Formula, Symmetry, Functional, Hole mass [m_e]
Ba2S7N7, "C2, monoclinic", ML-r²SCAN, 7.7